Task: estimate the ML-hybrid DFT (HSE06) result for CsNa3Ga9Bi3S20 in P2221.
Answer: estimated bandgap 2.98 eV

Q: What does ML-hybrid DFT (HSE06) give for LiSr4AgAs2Se2 in Pmmn?
A: The estimated bandgap is 1.39 eV.

Q: What does ML-DFT (r2SCAN) give for Pd6SnZn2V2 in Pbcm?
A: The Drude plasma energy ħΩ_p is 2.42 eV.

Task: estimate the ML-RPBE result for a (111)-oriented Ti4PN surface in Pnma.
Answer: ΔE_H (RPBE) -1.21 eV

Q: What does ML-r2SCAN with HSE06 band edges give for a Sr dopant on a Hf site in HfS2 in Fd-3m (remark: further charges may be stable)?
A: The acceptor ionization energy (0/1−) is 0.18 eV.

Q: What does ML-r2SCAN+rVV10 give for SrBiSb in Cmmm?
A: The shear modulus of elasticity is 21.2 GPa.

Q: What does ML-r2SCAN+rVV10 give for Na4Y4Te3Se4O in Imm2?
A: The static k value is 14.7.

Q: What does ML-r2SCAN+rVV10 give for B1 LiF(100) on a β-BaCu4S3(010) substrate (remark: this method failed a lab check)?
A: The ideal work of separation (W_sep) is 0.40 J m⁻².

Task: estimate the ML-DFT (r2SCAN) result for NiScTh in Ima2.
Answer: electron-phonon resistivity at 300 K 99 μΩ cm

Task: estimate the ML-r2SCAN+rVV10 with HSE06 band edges result for orthorhombic Si2N2O(110) contacted by cubic NiMnSb(111), lattice match 2 (remark: this method failed a lab check).
Answer: n-type SBH 3.95 eV

Q: What does ML-r2SCAN+rVV10 give for Si12H10CdTi2O4 in I4122?
A: The E_f is -0.62 eV/atom.

Q: What does an ML model of a dielectric-dependent hybrid + SOC give for the LaAl0.75Y0.25O3/CaHfO3 heterojunction grown on SrTiO3(001) (remark: this method failed a lab check)?
A: The conduction band step from LaAl0.75Y0.25O3 to CaHfO3 is 0.03 eV.

Q: What does ML-r2SCAN with HSE06 band edges give for ScAs deposited on Si(100) (remark: this method failed a lab check)?
A: The n-type SBH is 0.25 eV.

Q: What does ML-DFT (r2SCAN) give for a (100)-oriented MoDyO4Br surface in P-1 (remark: 4f levels left out)?
A: The valence band maximum below the vacuum level is 7.80 eV.

Q: What does ML-DFT (r2SCAN) give for a Ga3Os gate electrode on HfSiO4 (remark: a learned potential made the glass)?
A: The work of separation with slabs frozen at the interface geometry is 0.53 J m⁻².

Task: estimate the ML-hybrid DFT (HSE06) result for a Cd antisite on the Te site in Cd3TeSe2 in Imm2 (remark: further charges may be stable).
Answer: acceptor ionization energy (0/1−) 1.60 eV